# Properties predicted by machine learning (not first-principles results)

A missing Si atom in sinoite (disilicon dinitride oxide) was studied in ML-DFT-HSE06 (remark: further charges may be stable), where its (0/+1) CTL above the VBM equals 1.3 eV.
Within ML-DD-RSH-CAM, a native Sr interstitial in MoSrS4 in C2/m, no. 12 (remark: further charges may be stable) is found to have a (0/+1) CTL above the VBM of 2.3 eV.
A missing P atom in Zn2Ca3Li2P4 in P-3m1, no. 164 was studied in ML-DD-RSH-CAM (remark: further charges may be stable), where its (0/+1) CTL above the VBM equals 1.3 eV.
C vacancy in C8H20Br4N2Pb in P21/c was studied in ML-DFT-HSE06 (remark: further charges may be stable), where its (0/+1) CTL above the VBM equals 0.2 eV.
Within ML-r2SCAN with HSE06 band edges, F substituting for O in GaInO3 in P63/mmc, no. 194 (remark: further charges may be stable) is found to have a (0/+1) CTL above the VBM of 3.3 eV.
Interstitial H in PtSiSb in Pbca was studied in ML-DFT-HSE06 (remark: further charges may be stable), where its (0/+1) CTL above the VBM equals 0.3 eV.
Gd on Ni's site in Gd2Ni2O5 in P42/m was studied in ML-DFT-HSE06 (remark: further charges may be stable), where its (0/+1) CTL above the VBM equals 2.7 eV.
Within ML-DFT-HSE06, a native Pb interstitial in PbTiO3 in P21/m, no. 11 (remark: further charges may be stable) is found to have a (0/+1) CTL above the VBM of 2.9 eV.
S on the Al site in AlTlS3 in Pnma, no. 62 was studied in ML-r2SCAN+rVV10 with HSE06 band edges (remark: further charges may be stable), where its (0/+1) CTL above the VBM equals 0.9 eV.
A native O interstitial in Bi2MgLu3B9O24 in P321, no. 150 was studied in ML-DD-RSH-CAM (remark: further charges may be stable), where its (0/+1) CTL above the VBM equals 2.1 eV.
C substituting for P in Ca4SrP8 in C2/m, no. 12 was studied in ML-r2SCAN with HSE06 band edges (remark: further charges may be stable), where its (0/+1) CTL above the VBM equals 0.4 eV.
Within ML-DFT-HSE06, F on O's site in YBiO4 in P2/c (remark: further charges may be stable) is found to have a (0/+1) CTL above the VBM of 2.0 eV.